Surrogate-model predictions

P-3m1 magnesium chloride (0001)/F-43m cadmium selenide (100) was studied in ML-r2SCAN+rVV10, where its ideal work of separation (W_sep) equals 0.19 J/m^2.
Within ML-r2SCAN+rVV10, silver(001) bonded to Li-terminated lithium aluminate (101) (γ-LiAlO2 type) (remark: this method failed a lab check: a work of adhesion's change between two substrates) is found to have a separation work of 0.5 J/m^2.
R32 Ni3Se2(10-11) on R-3m Y2C(0001) was studied in ML-r2SCAN+rVV10, where its ideal work of separation (W_sep) equals 2.71 J/m^2.
Within ML-r2SCAN+rVV10, Os(0001) on SiO2(111) (α-cristobalite structure) (remark: this method failed a lab check: a work of adhesion's change between two substrates) is found to have a separation work of 0.94 J/m^2.
Pm-3m ScPt3(111) on Fd-3m MgCu2(111) was studied in ML-r2SCAN+rVV10, where its ideal work of separation (W_sep) equals 3.62 J/m^2.
chromium(110) bonded to cobalt disilicide (111) (fluorite type) was studied in ML-r2SCAN+rVV10 (remark: this method has passed no lab check, and failed one on pairs that react), where its separation work equals 3.9 J/m^2.
Within ML-r2SCAN+rVV10, P63/mmc terbium(0001)/P-3m1 SrMg2Sb2(0001) (remark: this method failed a lab check: work of separation) is found to have an ideal work of separation (W_sep) of 1.7 J/m^2.
Pnma yttrium chromite (100)/R-3c lanthanum aluminate (10-14) was studied in ML-r2SCAN+rVV10, where its ideal work of separation (W_sep) equals 3.44 J/m^2.
hafnium(0001) bonded to barium tungstate (101) (scheelite type) was studied in ML-r2SCAN+rVV10 (remark: this method failed a lab check: a work of adhesion's change between two substrates), where its separation work equals 0.89 J/m^2.
Cmcm YGe(001)/P-62m tantalum nitride (10-11) was studied in ML-r2SCAN+rVV10, where its ideal work of separation (W_sep) equals 2.2 J/m^2.
Within ML-r2SCAN+rVV10, P42/mnm GeO2(110) on Fm-3m PbTe(110) is found to have an ideal work of separation (W_sep) of 0.68 J/m^2.
Within ML-r2SCAN+rVV10, Pnma palladium monogermanide (101)/F-43m NiMnSb(111) is found to have an ideal work of separation (W_sep) of 2.88 J/m^2.
P-3m1 MgBe2N2(10-11)/Fm-3m nickel oxide (100) was studied in ML-r2SCAN+rVV10, where its ideal work of separation (W_sep) equals 1.85 J/m^2.
Within ML-r2SCAN+rVV10, P-3m1 nickel ditelluride (0001)/I-42d copper gallium diselenide (101) (remark: this method failed a lab check: work of separation) is found to have an ideal work of separation (W_sep) of 0.41 J/m^2.
Within ML-r2SCAN+rVV10, R-3m B13C2(01-15)/R-3m AgScO2(0001) (remark: this method failed a lab check: work of separation) is found to have an ideal work of separation (W_sep) of 2.05 J/m^2.
Within ML-r2SCAN+rVV10, P-6m2 WN(10-12) on P63/mmc Co(0001) is found to have an ideal work of separation (W_sep) of 4.28 J/m^2.
Within ML-r2SCAN+rVV10, Fm-3m zirconium dodecaboride (100)/Cmcm tantalum monoboride (010) is found to have an ideal work of separation (W_sep) of 4.86 J/m^2.
Within ML-r2SCAN+rVV10, C2/m Pt3Si(10-1)/F-43m ScPdSb(110) (remark: this method failed a lab check: work of separation) is found to have an ideal work of separation (W_sep) of 2.59 J/m^2.
Pnma Sr3GeO(001)/R-3m cesium oxide (0001) was studied in ML-r2SCAN+rVV10, where its ideal work of separation (W_sep) equals 0.35 J/m^2.
Within ML-r2SCAN+rVV10, Pm-3m PrHg(100)/Immm V3B4(001) is found to have an ideal work of separation (W_sep) of 3.06 J/m^2.
Within ML-r2SCAN+rVV10, Fm-3m HoS(100) on R-3m NaErS2(10-14) (remark: this method failed a lab check: work of separation) is found to have an ideal work of separation (W_sep) of 1.46 J/m^2.
I4/mcm Mo5Ge3(101) on Pnma IrGe(011) was studied in ML-r2SCAN+rVV10, where its ideal work of separation (W_sep) equals 3.23 J/m^2.
P-3m1 palladium ditelluride (0001)/Pm-3m BaNbO3(100) was studied in ML-r2SCAN+rVV10, where its ideal work of separation (W_sep) equals 1.21 J/m^2.
Within ML-r2SCAN+rVV10, Pm-3n V3Sb(110)/Pm-3m ScPt3(111) is found to have an ideal work of separation (W_sep) of 4.71 J/m^2.